Neural-network predictions for materials that may not exist (not simulated directly)

At the ML-r2SCAN+rVV10 level, As₁₀Cu (space group P1̄, #2) shows a splitting of the top two valence bands of 0.208 eV.

According to ML-r2SCAN, Zn2InNbO6 (space group R3) has a splitting of the top two valence bands of 0.005 eV.

At the ML-r2SCAN+rVV10 level, Ag₂AtF·H₂O (space group P2₁, #4) shows a splitting of the top two valence bands of 0.155 eV.

According to ML-r2SCAN+rVV10, C₂₂H₂₆Sc₂Y₈O₁₈ (space group P1̄, #2) has a splitting of the top two valence bands of 0.032 eV.

At the ML-r2SCAN+rVV10 level, C₁₀H₁₀P₂O₄ (space group Pmma, #51) shows a splitting of the top two valence bands of 0.003 eV.

According to ML-r2SCAN+rVV10, HORb₂Sb₅Se₆ (space group I4/mcm, #140) has a splitting of the top two valence bands of 0.002 eV.

According to ML-r2SCAN+rVV10, BiCl₆Li₃ (space group P2₁/c, #14) has a splitting of the top two valence bands of 0.001 eV.

At the ML-r2SCAN+rVV10 level, C11H15BINO4 (space group P21) shows a splitting of the top two valence bands of 0.004 eV.